Machine-learning estimates, not calculations

tetragonal NbAs(101) on cubic RbHgF$_3$(100) by ML-predicted r²SCAN+rVV10 (remark: this method failed a lab check: work of separation) => separation work 2.55 J m⁻²
hexagonal TiB$_2$(10$\bar{1}$2) on fcc Pt(100) by ML-predicted r²SCAN+rVV10 => separation work 5.55 J m⁻²
P63/mmc Re(10-10) on P4mm PbTiO3(210) by ML-predicted r²SCAN+rVV10 (remark: this method failed a lab check: work of separation) => separation work 2.27 J m⁻²
rhombohedral HgIn(11$\bar{2}$0) on hexagonal Zr(0001) by ML-predicted r²SCAN+rVV10 => separation work 2.65 J m⁻²
cubic YMg(111) on monoclinic TaTe$_2$(20$\bar{1}$) by ML-predicted r²SCAN+rVV10 => separation work 1.68 J m⁻²
I-4 Zr3Te(100) on P4/nmm PaAs2(001) by ML-predicted r²SCAN+rVV10 => separation work 2.06 J m⁻²
Pmc21 AlGaN2(010) [wurtzite (10-10)] on Fm-3m SrF2(111) by ML-predicted r²SCAN+rVV10 => separation work 0.72 J m⁻²
orthorhombic ZrPtGe(001) on benitoite-type BaTiSi$_3$O$_9$(0001) by ML-predicted r²SCAN+rVV10 (remark: this method failed a lab check: work of separation) => separation work 2.16 J m⁻²
P63/mmc Ti3Al(10-10) on Im-3m Ta(110) by ML-predicted r²SCAN+rVV10 => separation work 4.24 J m⁻²
Fm-3m TiN(100) on I-42m Cu2ZnSiTe4(103) by ML-predicted r²SCAN+rVV10 (remark: this method failed a lab check: work of separation) => separation work 0.79 J m⁻²
tetragonal Dy$_2$O$_2$Te(102) on rhombohedral InSe(0001) by ML-predicted r²SCAN+rVV10 => separation work 0.34 J m⁻²
Pm-3m Ni3Si(110) on I41/a SrZnF4(101) by ML-predicted r²SCAN+rVV10 (remark: this method failed a lab check: work of separation) => separation work 1.3 J m⁻²
tetragonal NbP(103) on cubic V$_3$Si(110) by ML-predicted r²SCAN+rVV10 => separation work 4.24 J m⁻²
I4/mmm In(110) on Fm-3m Pd(110) by ML-predicted r²SCAN+rVV10 => separation work 3.71 J m⁻²
I4/mcm Pt3Ge(101) on Pm-3m SrHg(100) by ML-predicted r²SCAN+rVV10 => separation work 2.65 J m⁻²
hexagonal Ti(10$\bar{1}$0) on zircon-type NbBO$_4$(110) by ML-predicted r²SCAN+rVV10 (remark: this method failed a lab check: work of separation) => separation work 3.68 J m⁻²